Estimated by a model fitted to DFT

Q: What does ML-predicted HSE06 give for a nearest-neighbor pair of a Cl interstitial and B substituting for Mg in periclase (MgO) (remark: shallow levels aren't counted)?
A: The transition level above valence band (0/-2) is 6.32 eV.

Q: What does ML-predicted HSE06 give for a complex of substitutional As on the O sublattice and substitutional Ta on the Hf sublattice in baddeleyite-type HfO2 (remark: shallow levels aren't counted)?
A: The transition level for +8/+6 relative to the VBM is 0.72 eV.

Task: estimate the ML-predicted HSE06 result for S on C's site next to Se on Si's site in 4H-SiC (remark: shallow levels aren't counted).
Answer: +4/+2 ionization level above the VBM 0.37 eV

Q: What does ML-HSE06 give for S on the O site paired with Zr replacing a Ti atom in anatase TiO2 (remark: shallow levels aren't counted)?
A: The +4/+2 level relative to the VBM is 2.03 eV.

Q: What does ML-predicted HSE06 give for a complex of Sn at an Y site and a Cu interstitial in bixbyite Y2O3 (remark: shallow levels aren't counted)?
A: The -2/-3 level relative to the VBM is 5.62 eV.

Q: What does ML-estimated HSE06 give for the Mo_Ga-Zn_Ga complex in β-Ga2O3 (remark: shallow levels aren't counted)?
A: The thermodynamic 0/-1 level above the valence band is 3.6 eV.

Q: What does estimated HSE06 give for a Na_i interstitial beside substitutional zinc on the boron sublattice in c-BN (remark: shallow levels aren't counted)?
A: The transition level above valence band (+1/0) is 0.29 eV.

Q: What does estimated HSE06 give for B occupying one Ga site and one La atom in place of a host Ga atom side by side in crystalline InGaZnO4, with Ga and Zn ordered in rows (remark: shallow levels aren't counted)?
A: The ε(+2/+1) referenced to the valence band edge is 0.07 eV.

Q: What does ML-HSE06 give for In on the Hf sublattice in the first coordination shell of a single Si atom replacing Hf in Hf0.5Zr0.5O2 in hafnia's polar orthorhombic form, with Hf and Zr in alternate (001) planes (remark: shallow levels aren't counted)?
A: The transition level above valence band (0/-1) is 1.13 eV.

Q: What does estimated HSE06 give for a single N atom replacing Se and Sr substituting for Zn side by side in zinc-blende ZnSe (F-43m) (remark: shallow levels aren't counted)?
A: The thermodynamic charge transition level (0/-1) from the valence band is 0.04 eV.

Task: estimate the ML-HSE06 result for a F atom occupying an O site next to a Li_i interstitial in α-quartz SiO2 (remark: shallow levels aren't counted).
Answer: 0/-2 level relative to the VBM 7.66 eV

Q: What does ML-estimated HSE06 give for the Mn interstitial and substitutional Fe on the Sc site side by side in bixbyite Sc2O3 (remark: shallow levels aren't counted)?
A: The transition level above valence band (+3/+2) is 1.61 eV.

Q: What does surrogate HSE06 give for the F_Si-H_i pair in diamond cubic Si (Fd-3m) (remark: shallow levels aren't counted)?
A: The thermodynamic charge transition level (+2/+1) from the valence band is 0.49 eV.

Task: estimate the ML-HSE06 result for Zn at a site normally held by Al paired with the Cu_Al substitutional defect at nearest-neighbour distance in alpha-Al2O3 (remark: shallow levels aren't counted).
Answer: thermodynamic charge transition level (-1/-2) from the valence band 1.98 eV

Q: What does ML-HSE06 give for the nearest-neighbour configuration of F at an interstitial site and an interstitial C atom in wurtzite GaN (P63mc) (remark: shallow levels aren't counted)?
A: The position of the +1/0 level above the VBM is 1.88 eV.

Task: estimate the estimated HSE06 result for an extra, interstitial Cr atom beside a Fe atom occupying a Zr site in monoclinic ZrO2 (P21/c) (remark: shallow levels aren't counted).
Answer: location of ε(+3/+2) above the valence band edge 0.42 eV

Q: What does surrogate HSE06 give for the first-neighbour pair formed by one Mg atom in place of a host Si atom and Ag substituting for Si in beta-Si3N4 (P63/m) (remark: shallow levels aren't counted)?
A: The location of ε(-3/-4) above the valence band edge is 3.03 eV.

Q: What does ML-HSE06 give for substitutional Ga on the N sublattice beside substitutional Fe on the Al sublattice in wurtzite AlN (remark: shallow levels aren't counted)?
A: The +2/+1 thermodynamic level (from VBM) is 1.39 eV.

Task: estimate the ML-predicted HSE06 result for the W_Al-F_i pair in zinc-blende AlAs (remark: shallow levels aren't counted).
Answer: ε(+1/0) referenced to the valence band edge 0.9 eV

Task: estimate the ML-predicted HSE06 result for In on Si's site next to Mn on Si's site in sinoite (Si2N2O) (remark: shallow levels aren't counted).
Answer: transition level above valence band (+1/0) 0.32 eV

Task: estimate the ML-estimated HSE06 result for Mo occupying one Ga site and the Ga interstitial on neighbouring sites in zinc-blende GaAs (remark: shallow levels aren't counted).
Answer: thermodynamic +2/+1 level above the valence band 0.68 eV

Task: estimate the surrogate HSE06 result for As replacing an In atom paired with N in place of one P atom in ZB InP (remark: shallow levels aren't counted).
Answer: transition level above valence band (+1/0) 0.57 eV

Q: What does ML-estimated HSE06 give for Li at a site normally held by Zn paired with the N_i defect at nearest-neighbour distance in zincite (ZnO) (remark: shallow levels aren't counted)?
A: The (+1/0) level measured from the valence band maximum is 1.11 eV.

Task: estimate the ML-HSE06 result for C at an interstitial site and a single Pd atom replacing Si side by side in zinc-blende SiGe (F-43m) (an ordered alloy) (remark: shallow levels aren't counted).
Answer: thermodynamic +1/0 level above the valence band 0.01 eV

Q: What does ML-HSE06 give for the B_Ca-Cl_F complex in fluorite CaF2 (remark: shallow levels aren't counted)?
A: The +3/+2 level relative to the VBM is 0.99 eV.